Estimated by a model fitted to DFT

polar orthorhombic HfO2, I atom at an interstitial site in charge state +1
functional: surrogate HSE06
migration barrier: 1.16 eV